Approximate values from a learned model for known or invented materials (not simulated directly):

formula	space group	method	imaginary dielectric function ε2 (interband only) at 2 eV
calcium magnesium nitride (Ca2MgN)	R-3m	ML-DFT-r2SCAN	5.74
VCu2Zn	I4/mmm	ML-DFT-r2SCAN	19.3
SbMnRhPd	F-43m	ML-DFT-r2SCAN	12.1
Ba14Co2Ni30Sn7Ge22	P3m1	ML-DFT-r2SCAN	12.7
intermetallic Sc2IrAl3	P63/mmc	ML-DFT-r2SCAN	22.4
BaRh3BAs	Cmcm	ML-DFT-r2SCAN	18.0
strontium magnesium germanide (Sr2Mg2Ge)	C2/m	ML-DFT-r2SCAN	14.2
copper indium boride (Cu5InB)	C2/m	ML-DFT-r2SCAN	14.7